Machine-learning estimates, not calculations

- zirconium oxide (ZrO2) (#137), diffusion of interstitial rhenium, tetragonal, doubly positive: ML-r²SCAN migration barrier 2.44 eV
- α-quartz SiO2 (#154), tellurium–potassium complex (Te_{O}–K_{i}): ML-estimated HSE E_bind (Fermi level at the valence band maximum, positive means attraction) -1.32 eV